Predictions of a model fitted to DFT (not simulated directly):

Formula  Symmetry  System  Functional  Remark  E_vac − E_VBM [eV]
Y2Th2O7  Fd-3m  (110) surface  ML-r2SCAN meta-GGA  -  5.1
trigonal LiAlN₂Se₆ (101̄2) surface  P3̄1c  -  ML-r2SCAN meta-GGA  -  5.6
triclinic CuInO(AsO₄)  P1̄  (201) slab  ML-r2SCAN+rVV10  -  6.8
tetragonal Ba₆Ru₂NH₁₂F (001) surface  P4/mnc  -  ML-r2SCAN meta-GGA  -  2.9
Tb(HCO2)3  R3m  (12-32) surface  ML-DFT (PBEsol)  4f levels left out  6.4
Mn2SnSe4  Pnma  (100) surface  ML-r2SCAN meta-GGA  -  5.6
orthorhombic Na₄V₂O₇ (001) surface  P2₁2₁2₁  -  ML-r2SCAN meta-GGA  -  5.7
monoclinic CaMg₂ZnF₈ (101̄) surface  P2₁/c  -  ML-r2SCAN meta-GGA  -  8.3